* indium tungstate (P213, no. 198), V(W)^0 defect, W-rich: ML-r2SCAN meta-GGA energy of formation 12.79 eV
* Nd2SiTe (Cmcm, no. 63), V(Si)^0 defect, Si-rich: ML-r2SCAN+rVV10 energy of formation 2.47 eV
* Ba4La2Ga6O13 (Cm, no. 8), V(Ba)^0 defect, Ba-rich: ML-r2SCAN meta-GGA energy of formation 5.89 eV
* HfCo4Ag (F-43m), neutral Ag vacancy, Ag-rich: ML-r2SCAN meta-GGA energy of formation 1.26 eV
* ZrV2C2 (Immm, no. 71), Vac(C)^0 defect, C-rich: ML-r2SCAN meta-GGA energy of formation 2.81 eV
* NiGeO3 (Pmma, no. 51), V(Ge)^0 defect, Ge-rich: ML-r2SCAN+rVV10 energy of formation 7.46 eV
* Ca5Ir2Sb (I4/mcm, no. 140), V(Ca)^0 defect, Ca-rich: ML-r2SCAN meta-GGA energy of formation 1.72 eV
* CrAsO4 (P21/m), neutral O vacancy, O-rich: ML-r2SCAN+rVV10 energy of formation 2.40 eV
* ScAl9As10 (P3m1), neutral As vacancy, As-rich: ML-r2SCAN meta-GGA energy of formation 3.96 eV
* molybdenum dioxide (P63/mmc, no. 194), V(O)^0 defect, O-rich: ML-HSE06+D3 energy of formation 4.32 eV
* K6Ta3CoTe9O38 (P4/mmm, no. 123), V(O)^0 defect, O-rich: ML-r2SCAN meta-GGA energy of formation 1.54 eV
* Ag3Gd4O12 (Im-3, no. 204), V(O)^0 defect, O-rich: ML-r2SCAN meta-GGA energy of formation 0.37 eV